Surrogate-model predictions

| compound | case | functional | binding energy for n-type limit, E_F = E_c (> 0 is attractive) [eV] |
|---|---|---|---|
| m-hafnium oxide | Nb_{Hf}–Zr_{Hf} complex | estimated HSE06 | -0.09 |